Values estimated by a neural network for known or invented materials:

AlNi₂Fe₆ [P3̄m1, no. 164] / ML-r2SCAN / magnetic polarization J 1.95 T
SnNiHf [F4̄3m, no. 216], antimony incorporated on the tin sublattice, in the growth regime where the defect forms most readily / ML-r2SCAN with HSE06 band edges (remark: further charges may be stable) / formation energy (charge 0, Fermi level at VBM) -0.1 eV
In₆Au₄K [P6̄m2, no. 187] / ML-r2SCAN / average sound velocity 1.7 km s⁻¹
Sn₄NiO₉ [P321, no. 150] / ML-r2SCAN / ZPE 70 meV atom⁻¹
Ba3RhBi4 [Immm] / ML-r2SCAN+rVV10 / speed of sound (transverse waves) 1.4 km s⁻¹
Al₂AgPr [R3̄m, no. 166] / ML-PBEsol / ρ 6.2 g/cc
ThMoSi2 [Pnma] / ML-r2SCAN / net spin moment 0.00 μB/atom
Rh₁₀Sn₂NiY₂ [Pnma, no. 62] / ML-r2SCAN / estimated E_gap with SO coupling 0.0 eV